Estimates for ideal, clean interfaces

surrogate r2SCAN+rVV10 run on ZrAl3(101) (I4/mmm) with a CoSn2(110) (I4/mcm) overlayer finished: ideal work of separation (W_sep) = 2.37 J/m2
surrogate r2SCAN+rVV10 run on ZnTiO3(10-14) (R-3) with a Bi4Si3O12(110) (I-43d) overlayer finished: ideal work of separation (W_sep) = 0.93 J/m2